Surrogate-model predictions

Within ML-predicted HSE06, an extra C atom between lattice sites and one Cu atom in place of a host W atom on neighbouring sites in 2H-WSe2 [P63/mmc] is found to have a fixed-charge binding energy (q = -1) of 2.62 eV. Within estimated HSE06, a complex of Si on the In sublattice and the In vacancy at nearest-neighbour separation in InGaZnO4 [P2/m] (an ordered alloy) is found to have a binding energy (positive if they attract) (Fermi level at the conduction band's bottom) of 1.53 eV. One Y atom in place of a host Ga atom and one Be atom in place of a host Ga atom side by side in wurtzite GaN [P63mc] was studied in ML-HSE06, where its binding energy of the pair in charge state -1 equals 0.2 eV. Within ML-HSE06, a nearest-neighbor pair of interstitial K and Sn substituting for Si in α-quartz SiO2 is found to have a binding energy with the Fermi level at the valence band's top of 0.22 eV. Within ML-HSE06, Zn on Si's site next to interstitial Be in diamond cubic Si [Fd-3m] is found to have a binding energy (positive if they attract) (Zn_Si(-1) + Be_i(+1) → Zn_Si–Be_i(0)) of 2.24 eV. Within ML-predicted HSE06, a single H interstitial paired with the Si_O substitutional defect at nearest-neighbour distance in θ-Al2O3 is found to have a binding energy of the complex formed via Si_O(0) + H_i(-1) → Si_O–H_i(-1) of 2.15 eV. Within surrogate HSE06, a single Ga atom replacing Sb next to the Ta_Ga substitutional defect in zinc-blende GaSb is found to have a complex binding energy for total charge -2 of 0.23 eV. Within estimated HSE06, a complex of iron on the zirconium site and substitutional potassium on the silicon sublattice in zircon, ZrSiO4 is found to have a binding energy of the complex formed via Fe_Zr(-1) + K_Si(-3) → Fe_Zr–K_Si(-4) of -0.24 eV. Within ML-hybrid DFT (HSE06), B on C's site next to vanadium (V, which isn't a vacancy) on C's site in 4H-SiC [P63mc] is found to have a binding energy Eb (energy cost of separating the pair) for neutral pair from neutral constituents of 2.05 eV. A nearest-neighbor pair of a missing Hf atom and substitutional Sb on the Zr sublattice in Hf0.5Zr0.5O2 in hafnia's polar orthorhombic form, with Hf and Zr in alternate (001) planes was studied in estimated HSE06, where its stabilization energy of the pair in Sb_Zr(+1) + v_Hf(-1) → Sb_Zr–v_Hf(0) equals 0.47 eV. A nearest-neighbor pair of O replacing a Si atom and an O_N substitution in Si2N2O [Cmc21] was studied in ML-HSE06, where its binding energy of the pair in charge state +1 equals 2.15 eV. Within ML-predicted HSE06, the V_O-Ga_i pair in β-Ga2O3 is found to have a binding energy of the pair in charge state -1 of 1.13 eV. The Ga-on-Zn substitution in the first coordination shell of a single S atom replacing Zn in zinc-blende ZnS [F-43m] was studied in surrogate HSE06, where its binding energy for E_F pinned at the conduction band's bottom equals 0.53 eV. Within surrogate HSE06, a complex of B at a Ca site and Sn replacing a Ca atom in fluorite CaF2 is found to have a binding energy for all-neutral constituents of 1.43 eV. Within surrogate HSE06, the 1NN complex of the N vacancy with Nb on the B sublattice in h-BN [P63/mmc] is found to have a complex binding energy, Nb_B(-1) + v_N(-1) → Nb_B–v_N(-2) of 4.16 eV. A Na atom occupying a Ce site next to Si at an O site in cubic CeO2 was studied in ML-HSE06, where its binding energy (positive if they attract) (Na_Ce(-3) + Si_O(0) → Na_Ce–Si_O(-3)) equals 0.98 eV. Within ML-predicted HSE06, a complex of fluorine at an oxygen site and strontium on the yttrium site in C-type Y2O3 is found to have a reaction energy gain for F_O(+1) + Sr_Y(0) → F_O–Sr_Y(+1) of 0.33 eV. Within estimated HSE06, the Mo_In-Si_In pair in bixbyite In2O3 is found to have a neutral binding energy of -0.07 eV. Ni on Al's site next to Si on N's site in wurtzite AlN was studied in ML-estimated HSE06, where its binding energy with the Fermi level at mid-gap equals 1.1 eV. One Hf atom in place of a host Zn atom and Ag occupying one Zn site side by side in wurtzite ZnO was studied in surrogate HSE06, where its binding energy (positive if they attract) (Ag_Zn(-1) + Hf_Zn(+2) → Ag_Zn–Hf_Zn(+1)) equals 1.06 eV. Within ML-HSE06, a single Mg atom replacing Sn directly beside an extra C atom between lattice sites in cassiterite (SnO2) is found to have a binding energy evaluated at the valence band's top of 2.4 eV. Within ML-estimated HSE06, the F_O-Re_Hf pair in monoclinic HfO2 is found to have a binding energy when E_F lies at the host's own trapped hole's level of -2.32 eV. Within ML-HSE06, the 1NN complex of the C-on-Ga substitution with the Cu-on-Ga substitution in zinc-blende GaAs is found to have a binding energy of the 0 complex of 0.55 eV. Within ML-HSE06, the 1NN complex of a single Ti atom replacing Zn with substitutional In on the Zn site in zinc-blende ZnSe is found to have a fixed-charge binding energy (q = +1) of 0.13 eV.